Estimates from a network trained on simulations for materials that may not exist.

With ML-HSE06+D3, we obtain for Mg₄Hg₄Se₆S₅ (P3m1) a density of 5.84 g/cm³.